Q: What does ML-r2SCAN shifted to the HSE06 gap give for MgCr2O7 [P21]?
A: The onset of direct absorption at 10 per μm is 4.01 eV.

Q: What does ML-r2SCAN+rVV10 shifted to the HSE06 gap give for Te6H13N3O2S [P-1]?
A: The onset of direct absorption at 10 per μm is 2.25 eV.

Q: What does ML-r2SCAN+rVV10 shifted to the HSE06 gap give for Cs2GdLaS4 [P-3m1]?
A: The onset of direct absorption at 10 per μm is 3.78 eV.

Q: What does ML-r2SCAN shifted to the HSE06 gap give for BaCdTa4O12 [P4/mmm]?
A: The onset of direct absorption at 10 per μm is 4.73 eV.

Task: estimate the ML-r2SCAN+rVV10 shifted to the HSE06 gap result for Pb2CdO2I2 [C2/m].
Answer: onset of direct absorption at 10 per μm 3.79 eV

Task: estimate the ML-r2SCAN+rVV10 shifted to the HSE06 gap result for Rb2CdGeTe4 [I-42m].
Answer: onset of direct absorption at 10 per μm 2.39 eV

Q: What does ML-r2SCAN shifted to the HSE06 gap give for Cs5SiP3 [P21/c]?
A: The onset of direct absorption at 10 per μm is 2.20 eV.

Task: estimate the ML-r2SCAN+U shifted to the HSE06 gap result for MnCr3Sb6Te2O24 [P1].
Answer: onset of direct absorption at 10 per μm 3.78 eV

Task: estimate the ML-r2SCAN shifted to the HSE06 gap result for Zr2Pt2GaBi [I-42d].
Answer: onset of direct absorption at 10 per μm 1.90 eV

Task: estimate the ML-r2SCAN shifted to the HSE06 gap result for BiMg2SbO6 [R3].
Answer: onset of direct absorption at 10 per μm 4.34 eV

Q: What does ML-r2SCAN+rVV10 shifted to the HSE06 gap give for K2SnAs2O6 [P-3m1]?
A: The onset of direct absorption at 10 per μm is 5.13 eV.

Task: estimate the ML-r2SCAN+rVV10 shifted to the HSE06 gap result for CsMg4As3 [P4/mmm].
Answer: onset of direct absorption at 10 per μm 3.15 eV

Task: estimate the ML-r2SCAN shifted to the HSE06 gap result for SnTiO4 [I-4m2].
Answer: onset of direct absorption at 10 per μm 4.53 eV

Task: estimate the ML-r2SCAN+rVV10 shifted to the HSE06 gap result for C27H20Cl2O3 [P1].
Answer: onset of direct absorption at 10 per μm 3.85 eV

Task: estimate the ML-r2SCAN+U shifted to the HSE06 gap result for YbFe3NiGe7ClO16 [F-43c].
Answer: onset of direct absorption at 10 per μm 3.67 eV

Q: What does ML-r2SCAN+rVV10 shifted to the HSE06 gap give for AgCaPaCl6 [P-31c]?
A: The onset of direct absorption at 10 per μm is 2.39 eV.

Q: What does ML-r2SCAN+U shifted to the HSE06 gap give for K2FeMnF6 [Fm-3m]?
A: The onset of direct absorption at 10 per μm is 6.75 eV.

Task: estimate the ML-r2SCAN+rVV10 shifted to the HSE06 gap result for Ba2GeSe4 [Ama2].
Answer: onset of direct absorption at 10 per μm 3.47 eV

Task: estimate the ML-r2SCAN shifted to the HSE06 gap result for ZnGaAlF6 [P312].
Answer: onset of direct absorption at 10 per μm 5.79 eV

Task: estimate the ML-r2SCAN+rVV10 shifted to the HSE06 gap result for Ag(SbH3)Br [P21/m].
Answer: onset of direct absorption at 10 per μm 3.73 eV

Q: What does ML-r2SCAN+rVV10 shifted to the HSE06 gap give for RbKHfTeS2 [C2/m]?
A: The onset of direct absorption at 10 per μm is 2.90 eV.

Q: What does ML-r2SCAN shifted to the HSE06 gap give for K2RbGa3Mo6Se24 [P1]?
A: The onset of direct absorption at 10 per μm is 2.27 eV.

Task: estimate the ML-r2SCAN shifted to the HSE06 gap + spin-orbit coupling result for Sr3CaSe4 [Cmmm].
Answer: onset of direct absorption at 10 per μm 3.80 eV

Task: estimate the ML-r2SCAN shifted to the HSE06 gap result for Mg3Si2As3O16 [R32].
Answer: onset of direct absorption at 10 per μm 2.26 eV

Task: estimate the ML-r2SCAN shifted to the HSE06 gap result for BeS4 [P41212].
Answer: onset of direct absorption at 10 per μm 3.41 eV

Q: What does ML-r2SCAN shifted to the HSE06 gap give for NaMgBi [Pbca]?
A: The onset of direct absorption at 10 per μm is 1.89 eV.

Q: What does ML-r2SCAN shifted to the HSE06 gap give for Y3Zn4MnS8 [P3m1]?
A: The onset of direct absorption at 10 per μm is 2.32 eV.

Q: What does ML-r2SCAN shifted to the HSE06 gap give for LuAlSOF2 [P-3m1]?
A: The onset of direct absorption at 10 per μm is 5.80 eV.

Task: estimate the ML-r2SCAN shifted to the HSE06 gap result for In3AlP4 [P-43m].
Answer: onset of direct absorption at 10 per μm 3.05 eV

Task: estimate the ML-r2SCAN shifted to the HSE06 gap result for Sc4N2S3 [C2/c].
Answer: onset of direct absorption at 10 per μm 3.42 eV

Q: What does ML-r2SCAN shifted to the HSE06 gap give for CaAg2SiF8 [P2/m]?
A: The onset of direct absorption at 10 per μm is 7.48 eV.

Q: What does ML-r2SCAN shifted to the HSE06 gap give for Mg7Sb2O12 [C2/c]?
A: The onset of direct absorption at 10 per μm is 5.82 eV.